ML-r²SCAN+SOC predicts that monoclinic MgAl2SiTe2Se2 (space group C2, No. 5) has a valence spin splitting coefficient α of 0.1990 eV Å.
ML-r²SCAN predicts that tetragonal Ir4CuY2P3 (space group P-4m2, No. 115) (remark: probably metallic, and in good metals electrons carry most of the heat) has a minimum lattice thermal conductivity of 0.89 W/(m K).
ML-r²SCAN predicts that S3ZnLa2 (space group P4/mmm) has an elastic constant (C13) of 43 GPa.
ML-r²SCAN predicts that tetragonal AgAu3Y2 (space group P4mm, No. 99) has a unscreened plasma energy of free electrons of 4.47 eV.